Estimates for ideal, clean interfaces

SiC(110) (F-43m) grown on K2Se3(100)
functional: estimated r²SCAN+rVV10
work of interfacial separation: 1.03 J m⁻²

Fd-3m SrPd2(100) on I4/m Zr5Te4(110)
functional: estimated r²SCAN+rVV10
work of interfacial separation: 1.6 J m⁻²

Ir(110) grown on Au2O3(010)
functional: estimated r²SCAN+rVV10
remark: this method failed a lab check: work of separation
work of interfacial separation: 3.46 J m⁻²

Fm-3m TiC(100) on P4/mmm TaRu(111)
functional: estimated r²SCAN+rVV10
work of interfacial separation: 3.49 J m⁻²

RhSi(111) grown on V3Ge(100)
functional: estimated r²SCAN+rVV10
work of interfacial separation: 4.39 J m⁻²

Re(0001) deposited on Mo-terminated MoB2(0001)
functional: estimated r²SCAN+rVV10
remark: this method has passed no lab check, and failed one on pairs that react
work of separation (WoS): 5.22 J m⁻²

Fm-3m Co2FeSi(110) on Fm-3m Ag(100)
functional: estimated r²SCAN+rVV10
work of interfacial separation: 2.56 J m⁻²

NbGa3(101) grown on Pr2O2Te(101)
functional: estimated r²SCAN+rVV10
remark: this method failed a lab check: work of separation
work of interfacial separation: 1.11 J m⁻²

NbGe2(10-11) grown on SrCaGe(001)
functional: estimated r²SCAN+rVV10
remark: this method failed a lab check: work of separation
work of interfacial separation: 1.7 J m⁻²

TiAl3(112) grown on Co2B(211)
functional: estimated r²SCAN+rVV10
work of interfacial separation: 4.07 J m⁻²

Fm-3m SnTe(110) on F-43m ScPtSb(110)
functional: estimated r²SCAN+rVV10
work of interfacial separation: 1.45 J m⁻²

CuTe(001) grown on Ti5Se4(100)
functional: estimated r²SCAN+rVV10
work of interfacial separation: 0.32 J m⁻²

Zr(0001) deposited on Sr-terminated SrHfO3(101)
functional: estimated r²SCAN+rVV10
remark: this method failed a lab check: a work of adhesion's change between two substrates
work of separation (WoS): 1.58 J m⁻²

Zr3Te(110) grown on Si3Ge(110) [diamond structure (100)]
functional: estimated r²SCAN+rVV10
remark: this method failed a lab check: work of separation
work of interfacial separation: 4.29 J m⁻²

CuTe(001) grown on Co2AlSi2(01-11)
functional: estimated r²SCAN+rVV10
work of interfacial separation: 0.56 J m⁻²

Pm-3m ScPt(110) on Immm Ti3B4(001)
functional: estimated r²SCAN+rVV10
work of interfacial separation: 2.78 J m⁻²

LiB3O5(100) grown on ZnTe(110)
functional: estimated r²SCAN+rVV10
work of interfacial separation: 0.6 J m⁻²

P-3m1 CaZn2As2(0001) on Fm-3m CsF(100)
functional: estimated r²SCAN+rVV10
work of interfacial separation: 0.39 J m⁻²

Hf3Te2(001) grown on MnIr(110)
functional: estimated r²SCAN+rVV10
work of interfacial separation: 1.58 J m⁻²

Fm-3m Co2MnGa(100) on P63/mmc Co(0001)
functional: estimated r²SCAN+rVV10
work of interfacial separation: 4.91 J m⁻²

β-W(111) grown on PtTe2(0001)
functional: estimated r²SCAN+rVV10
work of interfacial separation: 2.86 J m⁻²

MgBe2N2(0001) grown on SrMg2As2(0001)
functional: estimated r²SCAN+rVV10
work of interfacial separation: 0.57 J m⁻²

Ti2Se(100) grown on NaBr(110)
functional: estimated r²SCAN+rVV10
remark: this method failed a lab check: work of separation
work of interfacial separation: 0.62 J m⁻²

P213 PdGa(100) on P-3m1 Hf2N2S(01-11)
functional: estimated r²SCAN+rVV10
remark: this method failed a lab check: work of separation
work of interfacial separation: 1.17 J m⁻²